Values estimated by a neural network for known or invented materials

Q: What does ML-DFT (r2SCAN) give for Gd₂MoO₆ (No. 136) (remark: without LO-TO splitting)?
A: The top zone-centre optical mode is 810 1/cm.

Q: What does ML-DFT (r2SCAN) give for Ba₄IrO₁₀Ti₂ (No. 144) (remark: without LO-TO splitting)?
A: The top zone-centre optical mode is 780 1/cm.

Task: estimate the ML-DFT (r2SCAN) result for CsMo₂O₁₂ReS (No. 46) (remark: without LO-TO splitting).
Answer: top zone-centre optical mode 1116 1/cm

Task: estimate the ML-r2SCAN+rVV10 result for Br₄Li₂Sn (No. 12) (remark: without LO-TO splitting).
Answer: top zone-centre optical mode 286 1/cm